These calculated values have been blurred a little, so none is exact.

For a system consisting of a lanthanum substitutional on zirconium next to a scandium substitutional on hafnium in HfO4Zr (#7, atomically ordered alloy) (remark: the host may rearrange around La_Zr–Sc_Hf(+2); the host may rearrange around La_Zr–Sc_Hf(+1)), the approximate HSE06 E(+/2+) - E_VBM is 0.34 eV.
Applied to a hafnium–oxygen divacancy in HfO4Zr (#7, atomically ordered alloy) (remark: v_Hf–v_O(-4) may not be converged), approximate HSE06 gives the E(4−/3−) - E_VBM as about 5.0 eV.
Estimated E(2+/3+) - E_VBM for a niobium substitutional on hafnium next to nitrogen at an interstitial site in baddeleyite-type HfO2 (remark: Nb_Hf–N_i can rearrange into a lower defect) (approximate r²SCAN): 1.23 eV.
For a lanthanum substitutional on hafnium next to copper at an interstitial site in monoclinic HfO2 (#14), approximate PBE0 gives the E(2−/0) - E_VBM as about 5.2 eV.
For La on Al's site next to a vacancy of Al in α-Al2O3 (R-3c) (remark: La_Al–v_Al(+2) can rearrange into a lower defect; the host may rearrange around La_Al–v_Al(+2); La_Al–v_Al(0) can rearrange into a lower defect; the host may rearrange around La_Al–v_Al(0); La_Al–v_Al can rearrange into a lower defect), the E(0/2+) - E_VBM at the approximate r²SCAN level of theory is about -0.3 eV.
Result for a calcium substitutional on zirconium next to a nitrogen substitutional on oxygen in monoclinic O2Zr (#14), approximate r²SCAN level, E(2+/3+) - E_VBM: 0.4 eV.
In this work, the E(0/+) - E_VBM for a carbon substitutional on nitrogen in β-N4Si3 at the approximate PBE0 level is about 1.47 eV.
For a system consisting of an oxygen substitutional on nitrogen next to a vacant nitrogen site in hexagonal GaN, the approximate r²SCAN E(2+/4+) - E_VBM is -0.77 eV.
Note that the approximate HSE06 E(0/+) - E_VBM for a carbon substitutional on boron next to a vacant boron site in c-BN is 1.4 eV.
